Surrogate-model predictions

| Crystal | Method | Remark | Work of separation [J/m²] |
|---|---|---|---|
| olivine-type BeAl2O4(010)/cubic CaTe(100) interface | ML-r2SCAN+rVV10 | - | 1.02 |
| Cmc21 Rb2S3(010) on I41/a SrMoO4(001) | ML-r2SCAN+rVV10 | - | 0.49 |
| orthorhombic Zn2SnO4(100) [spinel (110)]/cubic HfO2(110) interface | ML-r2SCAN+rVV10 | - | 2.45 |
| cation-ordered rock-salt Li3NbO4(110)/cubic NaBr(110) interface | ML-r2SCAN+rVV10 | - | 0.49 |
| tetragonal Zr3Te(100)/orthorhombic ScGe2(010) interface | ML-r2SCAN+rVV10 | - | 2.86 |
| Al3Sc(111)/TaN(10−11) (ε-TaN structure) interface | ML-r2SCAN+rVV10 | this method has passed no lab check, and failed one on pairs that react | 2.72 |
| cubic Ni3Ge(110)/β-W(110) interface | ML-r2SCAN+rVV10 | - | 5.73 |
| orthorhombic V2MoO8(010)/rhombohedral SrCN2(11-20) interface | ML-r2SCAN+rVV10 | - | 0.91 |
| rhombohedral Ni3C(01-12)/rhombohedral GaBO3(10-11) interface | ML-r2SCAN+rVV10 | this method failed a lab check: work of separation | 1.58 |
| cubic ErSb(100)/orthorhombic MoP2(010) interface | ML-r2SCAN+rVV10 | - | 1.07 |
| Pm-3m RbAu(110) on Fm-3m K2PtCl6(110) | ML-r2SCAN+rVV10 | - | 0.59 |
| P63/mmc Nb2GaC(10-10) on P6/mmm YbSi2(11-21) | ML-r2SCAN+rVV10 | - | 1.9 |
| monoclinic Bi2In4S9(001)/rhombohedral BaTiO3(11-20) interface | ML-r2SCAN+rVV10 | - | 1.11 |
| tetragonal FePt(101)/1T-PdTe2(0001) interface | ML-r2SCAN+rVV10 | - | 1.81 |
| C15 HfMo2(111)/orthorhombic TcP3(100) interface | ML-r2SCAN+rVV10 | this method failed a lab check: work of separation | 4.42 |
| 1T'-MoTe2(001)/tetragonal MoO2(100) interface | ML-r2SCAN+rVV10 | - | 0.32 |
| Ag(001) on BaO-ended BaZrO3(001) (cubic perovskite structure) | ML-r2SCAN+rVV10 | this method failed a lab check: a work of adhesion's change between two substrates | 0.61 |
| Au(111)/ZrO2(101) (tetragonal zirconia structure) interface | ML-r2SCAN+rVV10 | this method failed a lab check: a work of adhesion's change between two substrates | 0.65 |
| tetragonal CrO2(110)/cubic CaO(100) interface | ML-r2SCAN+rVV10 | this method failed a lab check: work of separation | 1.16 |
| C2/c MgGeO3(110) on P21/c HfO2(111) | ML-r2SCAN+rVV10 | - | 1.24 |
| orthorhombic Ca2Ge(001)/zircon-type NbBO4(110) interface | ML-r2SCAN+rVV10 | - | 1.6 |
| Pm-3m Sc3InN(111) on Fd-3m MgAl2O4(111) | ML-r2SCAN+rVV10 | this method failed a lab check: work of separation | 3 |
| tetragonal PdHg(111)/cubic ZnSe(110) interface | ML-r2SCAN+rVV10 | this method failed a lab check: work of separation | 0.93 |
| C15 LuIr2(110)/tetragonal BaSe3(100) interface | ML-r2SCAN+rVV10 | this method failed a lab check: work of separation | 2.59 |
| orthorhombic Ta5B6(010)/orthorhombic PtO2(010) interface | ML-r2SCAN+rVV10 | this method failed a lab check: work of separation | 4.24 |
| P6/mmm LaZn5(11-21) on Pm-3m Ca3SnO(100) | ML-r2SCAN+rVV10 | this method failed a lab check: work of separation | 1.15 |
| I-42m Cu2WS4(001) on P4/nmm BiOBr(001) | ML-r2SCAN+rVV10 | - | 0.29 |
| tetragonal Fe2B(001)/cubic LaPb3(111) interface | ML-r2SCAN+rVV10 | - | 2.4 |
| tetragonal Nb3B2(100)/tetragonal AgInSe2(101) interface | ML-r2SCAN+rVV10 | this method failed a lab check: work of separation | 2.46 |
| cubic Nb3Al2C(100)/hexagonal Ru(0001) interface | ML-r2SCAN+rVV10 | - | 4.64 |
| La(111) on TiO2(101) (anatase structure) | ML-r2SCAN+rVV10 | this method failed a lab check: a work of adhesion's change between two substrates | 2 |
| P63/mmc Zn(0001) on Pnma BaCO3(100) | ML-r2SCAN+rVV10 | this method failed a lab check: work of separation | 0.47 |